Output of a DFT surrogate for real and hypothetical materials (not first-principles results).

* ordered Mg0.5Cd0.5Te0.5Se0.5 (R3m, #160), Si(Cd): ML-r2SCAN+rVV10 with HSE06 band edges (remark: further charges may be stable) (0/−) CTL above the VBM 1.91 eV
* Fe4Y3Ge4(101) (Immm, #71): ML-r2SCAN specific surface energy 1.44 J/m²
* CaCo2Te3Se3O9 (Pm): ML-r2SCAN+rVV10 elastic shear modulus 23.9 GPa
* BiZn2Au(101) (P4/mmm, #123): ML-r2SCAN+rVV10 work function 4.31 eV
* ML BiOI on a PdBi2 electrode: ML-r2SCAN+rVV10 energy per unit area to separate the interface into unrelaxed slabs 0.29 J/m²
* BeFe (P-6m2, #187): ML-PBEsol ρ(300 K) 13.8 micro-ohm cm
* CaGeO3 (Pnma, #62), As(Ge): ML-HSE06 (remark: further charges may be stable) (+/0) CTL above the VBM 3.71 eV
* a-In–Ge–Se (10 at.% In, 43 at.% Ge and 47 at.% Se): ML-r2SCAN+rVV10 (remark: a learned potential made the glass) mass density ρ_m 5.07 g cm⁻³